# Neural-network predictions for possibly hypothetical materials (not simulated directly)

[ML-r²SCAN] tetragonal Sc15Ta16V4N5 [P4/mmm, no. 123]: atomisation energy per atom = 6.27 eV atom⁻¹